Neural-network predictions for real and hypothetical materials

crystal	functional	result
Br in Ag at 450 K	ML-DFT-r2SCAN	intergranular segregation free energy -0.57 eV
non-crystalline Sr0.47Te0.42Ta0.11O1.15N0.29	an ML model of a learned potential	volumetric mass density 4.90 g/cm3